Surrogate-model predictions

[ML-r2SCAN+rVV10] In(001)/rhombohedral Al2O3(0001) interface (remark: this method failed a lab check: work of separation): ideal work of separation (W_sep) = 0.84 J/m²
[ML-r2SCAN+rVV10] CoSi2(111)/NdGa2(0001) interface: ideal work of separation (W_sep) = 2.84 J/m²
[ML-r2SCAN+rVV10] GeF2(100)/NdOBr(001) interface: ideal work of separation (W_sep) = 0.2 J/m²
[ML-r2SCAN+rVV10] Pmmn RuB2(100) on Pm-3m YMg(111): ideal work of separation (W_sep) = 3.35 J/m²
[ML-r2SCAN+rVV10] SrSn(010)/InBr(110) interface (remark: this method failed a lab check: work of separation): ideal work of separation (W_sep) = 0.61 J/m²
[ML-r2SCAN+rVV10] Co(0001) on Ti2N(111) (anti-rutile structure) (remark: this method has passed no lab check, and failed one on pairs that react): separation work = 3.65 J/m²
[ML-r2SCAN+rVV10] RbSmSe2(10-14)/RbErS2(10-11) interface: ideal work of separation (W_sep) = 0.45 J/m²
[ML-r2SCAN+rVV10] cubic C(100)/InP(100) interface: ideal work of separation (W_sep) = 3.17 J/m²